Values estimated by a neural network for possibly hypothetical materials (not first-principles results).

Compound & Symmetry & Case & Method & Remark & Result \\
\hline
amorphous In0.34Al0.3Sn0.19Zn0.17O1.51 & - & - & ML-r2SCAN+rVV10 & a learned potential made the glass & mass density 5.66 g cm⁻³ \\
Ba2ZrO4 & No. 139 & Sr_{Ba} center, in the growth limit that most favours this defect & ML-r2SCAN with HSE06 band edges & further charges may be stable & midgap formation energy 0.32 eV \\
CaFe2O4-type SrY2O4 (001)/cubic CdS (110) heterostructure & - & - & ML-r2SCAN+rVV10 with HSE06 band edges & - & VBM of SrY2O4 relative to CdS -0.70 eV \\
Al3Ga2SbPd4 & Cmmm & (010) surface & ML-r²SCAN & - & work function φ 4.63 eV \\
ZrTiPoTeO8 & No. 1 & - & ML-r2SCAN+rVV10 & - & compression modulus 82 GPa \\
amorphous Ni0.46Ta0.39Si0.15 & - & - & ML-r²SCAN & a learned potential made the glass & mass density 12.41 g cm⁻³ \\
strontium zincate(01-12) surface & No. 152 & - & an ML model of the study of adsorption in HSE06 (starting from r2SCAN's structures) & - & H adsorption energy (HSE06) -0.43 eV \\
copper germanium sulphide & No. 9 & copper diffusion via vacancies, ion charge: 1, path: the easiest & ML-HSE06 on a learned potential's paths & - & migration barrier 0.77 eV \\
Pm-3m ZrRh3(111) on I41/amd YPO4(110) & - & - & ML-r2SCAN+rVV10 with HSE06 band edges & this method failed a lab check & φBn 3.14 eV \\
Ba2MgPt4Au3 & P-6 & - & ML-r²SCAN & - & estimated E_gap 0.00 eV \\
elemental phosphorus & No. 64 & dilute Ir solute & ML-r2SCAN+rVV10 & - & solution energy relative to the elemental solute 0.59 eV \\
Cs3Ir2OsAu7 & No. 8 & - & ML-PBEsol + spin-orbit coupling & - & resistivity ρ at 300 K 69 uOhm cm \\
amorphous Sb55Mg44Ti1 oxide & - & - & ML-HSE06 & a learned potential made the glass & estimated Eg (with band tails) 3.88 eV \\
SrAg2Ge & No. 36 & - & ML-r²SCAN & - & estimated E_gap 0.00 eV \\
C5H3BrOS & No. 14 & - & ML-r2SCAN+rVV10 & - & compression modulus 12.5 GPa \\
Rh3Cu & No. 223 & - & ML-r²SCAN & - & estimated E_gap 0.00 eV \\
Tl3CrS3 & P21/m & (001) surface, from the bulk band edges & ML-HSE06 & - & ionisation energy 3.99 eV \\
MgW2N4 & No. 194 & - & ML-r²SCAN & - & estimated E_gap 0.00 eV \\
Al2O3 & Pbcn & Sn on Al's site & ML-HSE06 & further charges may be stable & trap level Et − Ev (+/0) 5.73 eV \\
Hf4Zr6Ta2Cr3P5 & Amm2 & neutral Cr vacancy, Cr-rich & ML-r²SCAN & - & energy of formation 0.95 eV \\
Fe3RhGe4(10-14) surface & No. 146 & - & ML-r²SCAN & - & E_surf 1.09 J m⁻² \\
M'-type GdTaO4 (010)/monoclinic V2O5 (001) heterostructure & - & - & ML-r2SCAN+rVV10 with HSE06 band edges & 4f levels left out & VBM of GdTaO4 relative to V2O5 1.43 eV \\
Ag9Cu2Pt & No. 123 & - & ML-r²SCAN & without LO-TO splitting & ω_max(Γ) 194 1/cm \\
Pt3Si on amorphous SiO2 & - & - & ML-r²SCAN & a learned potential made the glass; this method failed a lab check & eWF 4.92 eV \\
crystalline W3Lu/a-ZrO2 stack, with 7 O/nm² at the interface & - & - & ML-r²SCAN & a learned potential made the glass; this method failed a lab check & eWF 3.68 eV \\
AlGa2Sb3 & Cc & - & ML-r²SCAN & - & shear modulus of elasticity 33.5 GPa \\
InFe2Co8Ni2Sb & No. 160 & - & ML-r²SCAN & - & compression modulus 174 GPa \\
amorphous In50Zn40As10 oxide & - & - & ML-r2SCAN+rVV10 & a learned potential made the glass & modulus of elasticity 99 GPa \\
Ba2ZrGe6(0001) surface & No. 166 & - & ML-r²SCAN & - & E_surf 0.54 J m⁻² \\
amorphous germanium barium silicon oxynitride (Ba/(Ge+Ba+Si) = 0.21, Si/(Ge+Ba+Si) = 0.15, N/(N+O) = 0.08) & - & - & ML-r2SCAN+rVV10 & a learned potential made the glass & ΔE_form -2.10 eV per atom \\
MgCoGa2 & P21/c & neutral Co vacancy, Co-rich & ML-r²SCAN & - & energy of formation 0.71 eV \\
β-Al0.25In0.5Ga1.25O3/β-Ga2O3 heterostructure, (010) orientation, at the in-plane lattice constant of β-In0.25Ga1.75O3 & - & - & an ML model of a dielectric-dependent hybrid + spin-orbit coupling & this method failed a lab check & VBM of β-Al0.25In0.5Ga1.25O3 relative to β-Ga2O3 0.10 eV \\